Estimates, from a fitted model

Each compound, then its ML-estimated energy of formation [eV/at.]
FeO4Se is -1.18
Te5Tl2 is -0.13
GaH3 [No. 12] is 0.18
Rb3.2K0.8PbI6 is -1.35
CoSi4Zr is -0.57
Br3Sc is -1.99
AgCoF4 is -1.80
NiO31S10Zn6 is -1.55
Bi2CdCu2O6 is -1.11
Br2CdCl8Si2 is -1.35
B6Pt5 is -0.12
Ca3Nb2O8 is -3.21
H3Tb is -0.63
ScZn2ClO3 is -2.48
Ag3Bi is 0.03
GdGa6 is -0.35